Approximate values: calculated results with some random noise added.

The approximate DFT-r2SCAN value of the segregation energy (from the interior of GaN) for O in place of N at the interface of AlN on GaN(0001) (2.85×10¹⁴ per cm²) is about 0.15 eV.
With the approximate DFT-r2SCAN functional, the segregation energy (from the interior of Al0.25Ga0.75As) for interstitial Cu at the Al₀.₂₅Ga₀.₇₅As/GaAs(001) interface (0.78 × 10¹⁴ atoms per square centimeter) works out to -0.04 eV.
Question: For S_Ge at the GaAs/Ge(110) heterointerface (1.46 × 10¹⁴ atoms per square centimeter) (remark: another sort of site lies lower), what is the segregation energy (from the interior of Ge) in approximate DFT-HSE06? Answer: about -0.57 eV.
The approximate DFT-r2SCAN number for the segregation energy (from the interior of Si) of Br in an interfacial interstitial site of the Si₀.₇₅Ge₀.₂₅/Si(001) heterostructure (0.84 × 10¹⁴ atoms per square centimeter) (remark: the alloy is an ordered stand-in) is -0.05 eV.
At the approximate DFT-HSE06 level, the segregation energy (from the interior of In0.5Ga0.5P) for O incorporated on the P sublattice at the In₀.₅Al₀.₅P-on-In₀.₅Ga₀.₅P(001) interface (1.55 × 10¹⁴ atoms per square centimeter) is -0.94 eV.
Approximate DFT-r2SCAN segregation energy (from the interior of Si) for the Si₀.₅Ge₀.₅/Si(111) heterostructure with an interfacial Ge or Si atom replaced by Al (0.65 × 10¹⁴ atoms per square centimeter) (remark: the alloy is an ordered stand-in): -0.3 eV.
As for Fe in place of Al or In at the interface of In0.5Al0.5As on InP(001) (1.43×10¹⁴ per cm²), the segregation energy (from the interior of In0.5Al0.5As) with approximate DFT-r2SCAN comes out at about -0.15 eV.
